Estimates, from a fitted model

# ML-estimated fundamental gap [eV]; ML-estimated coefficient of thermal conductivity [W/(m K)]
AlO1.1F1.9: 7.59 14.3
Na0.2Cd0.5Zn0.5P2: 1.68 2.07
Zn0.95Ca0.05O: 3.27 12.7
InBiTeO6: 3.23 4.16
Y3GaCuTe7: 0.79 0.92
Al2Tl2SeS3: 2.54 0.75
SrMgGeSe4: 2.41 1.04
CrSi0.9Ge0.1Te3: 0.38 1.16